Estimated by a model fitted to DFT

{"formula": "MgCu2(111) [Fd-3m]/Pm(0001) [P6_3/mmc] stack", "xc": "ML-estimated r²SCAN+rVV10", "work of separation [J/m²]": 2.8}
{"formula": "Fm-3m TaN(100) on P42/nmc HfO2(001)", "xc": "ML-estimated r²SCAN+rVV10", "remark": "this method failed a lab check: work of separation", "work of separation [J/m²]": 2.2}
{"formula": "CuPd(110) on Ta2C(01−11) (anti-CdI2 structure)", "xc": "ML-estimated r²SCAN+rVV10", "remark": "this method has passed no lab check, and failed one on pairs that react", "work of separation [J/m²]": 3.8}
{"formula": "YNi2(111) [Fd-3m]/CaCO3(0001) [R-3c] stack", "xc": "ML-estimated r²SCAN+rVV10", "remark": "this method failed a lab check: work of separation", "work of separation [J/m²]": 1.2}
{"formula": "YAg(111) [Pm-3m]/Mg2Ge(110) [Fm-3m] stack", "xc": "ML-estimated r²SCAN+rVV10", "remark": "this method failed a lab check: work of separation", "work of separation [J/m²]": 1.9}
{"formula": "AuSn(0001) [P6_3/mmc]/TiB2(10-11) [P6/mmm] stack", "xc": "ML-estimated r²SCAN+rVV10", "work of separation [J/m²]": 2.4}
{"formula": "Ag2SeO4(111) [Fddd]/InSe(0001) [P6_3/mmc] stack", "xc": "ML-estimated r²SCAN+rVV10", "work of separation [J/m²]": 0.4}
{"formula": "YSi(111) [Cmcm]/Zr3Te(110) [I-4] stack", "xc": "ML-estimated r²SCAN+rVV10", "work of separation [J/m²]": 3}
{"formula": "Li2PdO2(001) [Immm]/ZnTe(110) [F-43m] stack", "xc": "ML-estimated r²SCAN+rVV10", "work of separation [J/m²]": 0.3}
{"formula": "NdTe(100) [Fm-3m]/CeO2(111) [Fm-3m] stack", "xc": "ML-estimated r²SCAN+rVV10", "remark": "this method failed a lab check: work of separation", "work of separation [J/m²]": 1.5}
{"formula": "ZrRh3(110) [Pm-3m]/WTe2(001) [Pmn2_1] stack", "xc": "ML-estimated r²SCAN+rVV10", "work of separation [J/m²]": 1.8}
{"formula": "Li(110) [Im-3m]/Si(110) [Fd-3m] stack", "xc": "ML-estimated r²SCAN+rVV10", "remark": "this method failed a lab check: work of separation", "work of separation [J/m²]": 2.5}
{"formula": "AuSn4(010) [Ccce]/ErMg(111) [Pm-3m] stack", "xc": "ML-estimated r²SCAN+rVV10", "work of separation [J/m²]": 2.7}
{"formula": "Os(0001) on Si2N2O(110) (sinoite structure)", "xc": "ML-estimated r²SCAN+rVV10", "remark": "this method failed its lab check", "work of separation [J/m²]": 2.2}
{"formula": "Nb5N6(10-10) [P6_3/mcm]/YZn(110) [Pm-3m] stack", "xc": "ML-estimated r²SCAN+rVV10", "work of separation [J/m²]": 3.4}
{"formula": "film of Zn(0001) on AlPO4(10−12) (berlinite structure)", "xc": "ML-estimated r²SCAN+rVV10", "remark": "this method failed a lab check: a work of adhesion's change between two substrates", "work of separation [J/m²]": 0.3}
{"formula": "P213 PtAl(100) on Fm-3m TiN(100)", "xc": "ML-estimated r²SCAN+rVV10", "work of separation [J/m²]": 1.7}
{"formula": "Nb5B6(010) [Cmmm]/Hf2Si(001) [I4/mcm] stack", "xc": "ML-estimated r²SCAN+rVV10", "work of separation [J/m²]": 5}
{"formula": "YPt3(111) [Pm-3m]/CeO2(111) [Fm-3m] stack", "xc": "ML-estimated r²SCAN+rVV10", "remark": "this method failed a lab check: work of separation", "work of separation [J/m²]": 1.6}
{"formula": "P4/mmm MnIr(112) on Fm-3m SnTe(110)", "xc": "ML-estimated r²SCAN+rVV10", "remark": "this method failed a lab check: work of separation", "work of separation [J/m²]": 2.2}
{"formula": "BiTaO4(010) [Pnna]/SnWO4(010) [Pnna] stack", "xc": "ML-estimated r²SCAN+rVV10", "work of separation [J/m²]": 1.5}
{"formula": "YB12(100) [Fm-3m]/Al(100) [Fm-3m] stack", "xc": "ML-estimated r²SCAN+rVV10", "work of separation [J/m²]": 3}
{"formula": "Co(111) [Fm-3m]/Cs(100) [Im-3m] stack", "xc": "ML-estimated r²SCAN+rVV10", "work of separation [J/m²]": 1.1}
{"formula": "Ccce AuSn4(001) on Fd-3m LiGa(111)", "xc": "ML-estimated r²SCAN+rVV10", "work of separation [J/m²]": 1.2}